Properties predicted by machine learning for materials that may not exist.

formula & space group & theory & longitudinal acoustic velocity [km s⁻¹] \\
\hline
Sr2RhPdSn4 & Amm2 & ML-r2SCAN & 3.66 \\